Estimated by a model fitted to DFT

- 4H-SiC, S substituting for C and La at a site normally held by C side by side: estimated HSE06 (remark: shallow levels aren't counted) position of the +1/0 level above the VBM 2.9 eV
- θ-Al2O3 (space group C2/m), substitutional S on the O site and F occupying one O site on neighbouring sites: ML-estimated HSE06 (remark: shallow levels aren't counted) ε(+3/+1) referenced to the valence band edge 0.77 eV
- monoclinic Ga2O3, single Li interstitial in the first coordination shell of the B-on-Ga substitution: ML-estimated HSE06 binding energy associated with B_Ga(+1) + Li_i(+1) → B_Ga–Li_i(+2) 0.16 eV
- germanium, interstitial Li atom next to interstitial H: ML-estimated HSE06 binding energy for H_i(-1) + Li_i(+1) → H_i–Li_i(0) 0.92 eV
- GeO2 (space group P42/mnm), C migration by the interstitial mechanism, rutile, charge +4: estimated r2SCAN activation energy for migration 1.27 eV
- baddeleyite-type HfO2, Ca_Hf-Ca_Hf pair: ML-estimated HSE06 fixed-charge binding energy for Ca_Hf(-1) + Ca_Hf(0) → Ca_Hf–Ca_Hf(-1) 1.07 eV
- β-Si3N4, Be on Si's site next to O on N's site: surrogate HSE06 binding energy (Fermi level at the valence band's top) 1.08 eV
- wurtzite GaN, nearest-neighbour pair of a single N vacancy and S on the N sublattice: ML-HSE06 (remark: shallow levels aren't counted) depth of the +2/+1 level below the CBM 0.77 eV
- c-BN, Cl at a site normally held by N adjacent to the Nb_B substitutional defect: ML-estimated HSE06 (remark: shallow levels aren't counted) transition level above valence band (0/-1) 5.32 eV
- bixbyite In2O3 (space group Ia-3), P on the O sublattice directly beside I occupying one O site: estimated HSE06 (remark: shallow levels aren't counted) +4/+2 thermodynamic level (from VBM) 1.37 eV
- α-quartz SiO2, C_O-Se_O pair: ML-estimated HSE06 binding energy (attraction positive) for C_O(-1) + Se_O(0) → C_O–Se_O(-1) 0.96 eV
- monoclinic ZrO2, single O interstitial in the first coordination shell of a single Y atom replacing Zr: ML-predicted HSE06 (remark: shallow levels aren't counted) +2/+1 level, VBM-referenced 0.43 eV
- rock-salt MgO, titanium atom occupying a magnesium site beside arsenic at an oxygen site: ML-predicted HSE06 fixed-charge binding energy (q = +5) -1.44 eV
- zinc-blende InP (space group F-43m), La_In-Nb_In pair: estimated HSE06 binding energy (positive if they attract) (between neutral defects) 0.11 eV
- 2H-MoS2, fluorine on the sulfur site paired with potassium on the molybdenum site: ML-HSE06 binding energy at E_F = the conduction band's bottom 1.9 eV
- anatase TiO2 (space group I41/amd), In-on-Ti substitution next to a single F atom replacing O: surrogate HSE06 neutral binding energy 3.05 eV